According to ML-r2SCAN meta-GGA, ZrIr3Ge(210) (Pm-3m) has a WF of 4.45 eV.
At the ML model of a dielectric-dependent hybrid with spin–orbit coupling level, the β-Al0.5In0.25Ga1.25O3–β-(Al0.75In0.25)2O3 heterointerface, (001) orientation, at the in-plane lattice constant of β-Ga2O3 (remark: this method failed a lab check) shows a conduction band discontinuity ΔEc (positive if higher in the second layer) of 0.60 eV.
According to ML-r2SCAN meta-GGA, RbCdB3O6 (Cm) has an average electron effective mass of 0.60 m0.
According to ML-r2SCAN+rVV10, RbAlSe2(001) (C2/c) has a surface energy per unit area of 0.30 J m⁻².
At the ML model of a dielectric-dependent hybrid with spin–orbit coupling level, the Ca0.5Pb0.5HfO3–CaHfO3 heterointerface, (001) orientation, at the in-plane lattice constant of BiScO3 (remark: this method failed a lab check) shows a conduction band discontinuity ΔEc (positive if higher in the second layer) of 0.83 eV.
According to ML-r2SCAN+rVV10, Cs2KEuCl6 (R-3m) has an average electron effective mass of 14.2 m0.
At the ML-r2SCAN with hybrid band edges level, an a-Hf2Y2O7 gate dielectric on single-layer MoTe2 (remark: a learned potential made the glass; this method failed a lab check) shows an electron injection barrier of 2.47 eV.
According to ML-r2SCAN+rVV10, Cs2Bi2Te5S10 (R3m) has an average electron effective mass of 0.56 m0.